crystal & space group & system & theory & remark & result \\
\hline
Ga0.43Ge0.4Si0.17O1.78 glass & - & - & ML-DFT-r2SCAN & a learned potential made the glass & static dielectric constant ε_0 7.7 \\
indium phosphide/zinc telluride heterojunction, coherently strained to (110)-oriented InP & - & - & ML-HSE06+SOC & this method failed a lab check & E_c(ZnTe) - E_c(InP) 1.07 eV \\
trigonal ordered K0.25Li0.75NbO2 & P-3m1, no. 164 & at 300 kelvin & ML-DFT-r2SCAN & - & κ_L (isotopically pure) 16.7 W/m·K \\
Th3N4 & Fd-3m & - & ML-DFT-r2SCAN & - & isotopically pure average lattice thermal conductivity at 300 K (r2SCAN, BTE) 7.7 W/m·K \\